Approximate values from a learned model for real and hypothetical materials (not calculations):

Task: estimate the ML-r2SCAN result for intermetallic Pr3La3Cu4 [#2].
Answer: ρλ along the worst axis 32 ×10⁻¹⁶ Ω m²

Task: estimate the ML-r2SCAN result for Mg6ZrAgIr5Pt2 [P4/mbm].
Answer: ρλ along the worst axis 22 ×10⁻¹⁶ Ω m²

Q: What does ML-r2SCAN give for Rh8Al8Sc3Mg4Y [#164]?
A: The ρλ along the worst axis is 28 ×10⁻¹⁶ Ω m².

Task: estimate the ML-r2SCAN result for Mn4Cu12AgAu7 [Fddd].
Answer: ρλ along the worst axis 16 ×10⁻¹⁶ Ω m²

Q: What does ML-r2SCAN give for W5AlSi2 (tungsten aluminum silicide) [#9]?
A: The ρλ along the worst axis is 22 ×10⁻¹⁶ Ω m².

Q: What does ML-r2SCAN give for Ti3Co4Si4 (titanium cobalt silicide) [#71]?
A: The ρλ along the worst axis is 39 ×10⁻¹⁶ Ω m².

Task: estimate the ML-r2SCAN result for intermetallic Sc2YAg [#123].
Answer: ρλ along the worst axis 29 ×10⁻¹⁶ Ω m²

Task: estimate the ML-r2SCAN result for intermetallic Nb2V2IrGa [#99].
Answer: ρλ along the worst axis 33 ×10⁻¹⁶ Ω m²

Q: What does ML-r2SCAN give for Pt7Ag4Al7Ca3Sr3 [#121]?
A: The ρλ along the worst axis is 36 ×10⁻¹⁶ Ω m².

Q: What does ML-r2SCAN give for AgAu7Y2 [I4/mmm]?
A: The ρλ along the worst axis is 18 ×10⁻¹⁶ Ω m².

Task: estimate the ML-r2SCAN result for Dy4ScSn3 [I4/mcm].
Answer: ρλ along the worst axis 42 ×10⁻¹⁶ Ω m²

Q: What does ML-r2SCAN give for intermetallic TiCu14Pt [#79]?
A: The ρλ along the worst axis is 18 ×10⁻¹⁶ Ω m².